## Ba<sub>3</sub>Hf<sub>2</sub>O<sub>7</sub> in I4/mmm
ML-r2SCANh results
remark: without LO-TO splitting
highest phonon wavenumber at q = 0 (without LO–TO splitting): 672 cm⁻¹

## CuMgV2O6 in P2/c
ML-PBEsol+U results
remark: without LO-TO splitting
highest phonon wavenumber at q = 0 (without LO–TO splitting): 808 cm⁻¹

## Nd<sub>2</sub>Bi<sub>4</sub>ClO<sub>8</sub>F in P4/mmm
ML-DFT-r2SCAN results
remark: without LO-TO splitting
highest phonon wavenumber at q = 0 (without LO–TO splitting): 582 cm⁻¹

## Sb<sub>4</sub>O<sub>7</sub> in P-1
ML-PBEsol+U results
remark: without LO-TO splitting
highest phonon wavenumber at q = 0 (without LO–TO splitting): 787 cm⁻¹